Estimated by a model fitted to DFT

Formula & Symmetry & System & Method & Remark & Result \\
\hline
3C-SiC & F-43m & tin interstitial migration, q = 0 & ML-DFT-r2SCAN & - & migration barrier 2.27 eV \\
o-HfO$_2$ & Pca2$_1$ & phosphorus-for-hafnium substitution complexed with a titanium-for-hafnium substitution & ML-predicted DFT-HSE06 & shallow levels aren't counted & transition level above valence band (0/-2) 4.33 eV \\
θ-Al$_2$O$_3$ & C2/m & indium-for-aluminum substitution complexed with a selenium-for-oxygen substitution & estimated DFT-HSE06 & - & binding energy (positive if they attract) (between neutral defects) 0.16 eV \\